# Neural-network predictions for known or invented materials (not first-principles results)

ML-r2SCAN meta-GGA run on SrLa3B4MoC6 (P1) finished: modulus of the electron spin polarization P(E_F) = 3.0 %